Estimated by a model fitted to DFT

Q: What does ML-estimated HSE06 give for the Cl_C-K_i pair in diamond (remark: shallow levels aren't counted)?
A: The +3/+2 charge-state transition energy above the VBM is 1.11 eV.

Q: What does ML-estimated HSE06 give for N on O's site next to interstitial O in monoclinic ZrO2?
A: The binding energy of the +3 complex is 2.82 eV.

Q: What does ML-predicted HSE06 give for the Sb_Al-V_O complex in α-Al2O3 [R-3c] (remark: shallow levels aren't counted)?
A: The +1/0 charge-state transition energy above the VBM is 5.01 eV.

Q: What does ML-estimated DFT-HSE06 give for Ti on Hf's site next to interstitial vanadium (V, which isn't a vacancy) in monoclinic HfO2 [P21/c]?
A: The binding energy E_b (neutral defects, positive means attraction) is 1.2 eV.

Q: What does ML-estimated HSE06 give for N on Si's site next to P on C's site in 4H-SiC [P63mc]?
A: The binding energy (positive if they attract) (N_Si(+1) + P_C(+1) → N_Si–P_C(+2)) is 0.48 eV.

Q: What does ML-estimated DFT-HSE06 give for vanadium in an interstitial position neighboring vanadium in an interstitial position in diamond cubic Si?
A: The pairing energy (isolated defects minus complex) for neutral defects is 1.5 eV.

Q: What does ML-estimated HSE06 give for niobium on the silicon site beside fluorine replacing an oxygen atom in α-quartz SiO2?
A: The binding energy of the complex formed via F_O(-1) + Nb_Si(0) → F_O–Nb_Si(-1) is 1.35 eV.

Q: What does estimated HSE06 give for a complex of a Ge atom occupying a Si site and P in place of one Si atom in beta-Si3N4 (remark: shallow levels aren't counted)?
A: The energy of the +1/-1 transition above the valence band top is 3.9 eV.

Q: What does surrogate HSE06 give for the Hf_Sn-Mg_Sn pair in rutile SnO2 (remark: shallow levels aren't counted)?
A: The location of ε(-1/-2) above the valence band edge is 1.41 eV.

Q: What does ML-estimated HSE06 give for a complex of As at an In site and interstitial Co in zinc-blende InP?
A: The equilibrium binding energy at the conduction band's bottom is 0.55 eV.

Task: estimate the ML-HSE06 result for the Nb_Mo-Sc_Mo pair in bulk 2H-MoS2.
Answer: stabilization energy of the pair in Nb_Mo(-1) + Sc_Mo(-2) → Nb_Mo–Sc_Mo(-3) -0.94 eV

Task: estimate the ML-HSE06 result for one K atom in an interstitial position paired with an interstitial O atom at nearest-neighbour distance in beta-Ga2O3 [C2/m].
Answer: binding energy with the Fermi level at the host's own trapped hole's level -0.12 eV

Task: estimate the ML-estimated HSE06 result for a vacancy on the Si site paired with a Mn_i interstitial in zinc-blende SiGe [F-43m] (an ordered alloy).
Answer: binding energy (attraction positive) for v_Si(-1) + Mn_i(0) → v_Si–Mn_i(-1) 2.45 eV

Task: estimate the ML-estimated HSE06 result for the Ti_Zn-Cr_i complex in wurtzite ZnO [P63mc].
Answer: binding energy with the Fermi level at the conduction band's bottom 0.39 eV

Q: What does ML-estimated r2SCAN give for the He interstitial in rock-salt TiN?
A: The rate-limiting migration barrier is 0.66 eV.

Q: What does ML-HSE06 give for the Sb_Ga substitutional defect as a nearest neighbour of a single Be atom replacing Ga in InGaZnO4 [P2/m] (an ordered alloy)?
A: The binding energy (positive if they attract) (between neutral defects) is 3.13 eV.

Q: What does surrogate HSE06 give for C on N's site next to Se on O's site in orthorhombic Si2N2O (remark: shallow levels aren't counted)?
A: The thermodynamic charge transition level (0/-1) from the valence band is 2.75 eV.

Task: estimate the ML-predicted HSE06 result for the W_Ga substitutional defect and W occupying one Ga site on neighbouring sites in wurtzite GaN.
Answer: pair binding energy at total charge +3 -0.44 eV

Task: estimate the ML-estimated HSE06 result for a nearest-neighbor pair of a V_In vacancy and Y substituting for In in bixbyite In2O3 [Ia-3].
Answer: binding energy (positive if they attract) (Fermi level at the conduction band's bottom) 0.17 eV

Q: What does surrogate HSE06 give for the Mg_Sr-Mo_Sr complex in tetragonal SrTiO3 [I4/mcm] (remark: shallow levels aren't counted)?
A: The +2/+1 charge-state transition energy above the VBM is 2.5 eV.

Q: What does ML-estimated HSE06 give for one Zr atom in place of a host Al atom as a nearest neighbour of the Cr_i defect in cubic AlAs?
A: The binding energy (positive if they attract) (Fermi level at mid-gap) is 0.12 eV.

Q: What does ML-estimated HSE06 give for substitutional Si on the La site as a nearest neighbour of Mn substituting for Al in rhombohedral LaAlO3 (remark: shallow levels aren't counted)?
A: The distance of the -1/-2 level below the conduction band is 0.57 eV.

Q: What does surrogate HSE06 give for the nearest-neighbour pair of an interstitial O atom and one O atom in an interstitial position in diamond-cubic Ge [Fd-3m]?
A: The binding energy with pair and constituents neutral is 0.6 eV.

Task: estimate the estimated HSE06 result for C(i)(-2) in garnet Y3Al5O12.
Answer: long-range migration barrier 1.62 eV

Task: estimate the surrogate HSE06 result for Zr at a site normally held by La next to one Li atom in an interstitial position in hexagonal La2O3 [P-3m1] (remark: shallow levels aren't counted).
Answer: +2/0 ionization level above the VBM 4.68 eV

Q: What does ML-HSE06 give for the Ag-on-Zn substitution next to Ca substituting for Zn in zinc-blende ZnTe?
A: The complex binding energy for total charge 0 is 0.06 eV.

Q: What does ML-predicted r2SCAN give for interstitial Sn in charge state +4 in bixbyite Sc2O3?
A: The kinetic barrier to long-range diffusion is 2.16 eV.

Q: What does ML-r2SCAN give for the Sr_B–V_B complex in the -4 charge state in BN [F-43m] (zinc-blende)?
A: The hopping barrier for long-range diffusion is 3.73 eV.

Q: What does ML-estimated r2SCAN give for the Ag_C–V_C complex in TiC (rock-salt)?
A: The rate-limiting migration barrier is 4.79 eV.

Task: estimate the ML-estimated r2SCAN result for Ni on the N site paired with a N vacancy in WC-type TaN.
Answer: migration barrier 4.75 eV

Task: estimate the ML-estimated HSE06 result for the first-neighbour pair formed by Ca at a site normally held by Ga and the V_Ga defect in zinc-blende GaAs (remark: shallow levels aren't counted).
Answer: energy of the -2/-3 transition above the valence band top 0.87 eV

Task: estimate the surrogate r2SCAN result for vacancy-mediated Lu diffusion in GaP [F-43m] (zinc-blende, on Ga's site, paired with a vacancy of Ga, charge -3).
Answer: migration barrier 2.26 eV